Surrogate-model predictions:

formula  symmetry  theory  result
Fe₈Hf₁₀Nb₄Sb₂W₃  Pmc2₁  ML-r2SCAN  cohesive energy 5.99 eV per atom
Nb-Mn-Ni compound NbMnNi₂  Pm3̄m  ML-r2SCAN  Im ε_inter at ħω = 0.75 eV 34.3
As₁₆MnO₅₆W₇  P1̄  ML-r²SCAN+U  ferromagnetic stabilization energy relative to the lowest competing magnetic order 1 meV per magnetic atom
HgZnS2  Pna21  ML-r2SCAN  optical anisotropy Δn 0.050